At the ML-r2SCAN+rVV10 level, the NbAs(001)/hexagonal MoTe₂(0001) interface (remark: this method failed a lab check) shows a work of separation of 1.72 J/m². According to ML-r2SCAN+rVV10, Fd-3m LaPt2(110) on Pm-3m ScPd3(111) (remark: this method failed a lab check) has a work of separation of 3.13 J/m².